{"compound": "amorphous Ge38Sb18Sn14S30", "method": "ML-r2SCAN+rVV10", "remark": "a learned potential made the glass", "E_form [eV per atom]": -0.08}
{"compound": "amorphous (BaO)0.71(Bi2O3)0.29", "method": "ML-r2SCAN+rVV10", "remark": "a learned potential made the glass", "E_form [eV per atom]": -2.12}